Estimates, from a fitted model

It is known that Zr2Al0.7Sn0.3C has an ML-estimated hardness of 6.4 GPa.